Estimated by a model fitted to DFT

ML-estimated r2SCAN+rVV10 gives Ti(10-10) on a SrNb4O6(001) substrate a separation work of 2.62 J/m². ML-estimated r2SCAN+rVV10 gives Pm-3m YbHg(110) on Pnma CaTiO3(100) (remark: this method failed a lab check: work of separation) a separation work of 1.94 J/m². ML-estimated r2SCAN+rVV10 gives Cu(110) on a TiSi(210) substrate a separation work of 2.74 J/m². ML-estimated r2SCAN+rVV10 predicts that V5Si3(110) on a LaZn5(11-21) substrate has a separation work of 3.16 J/m².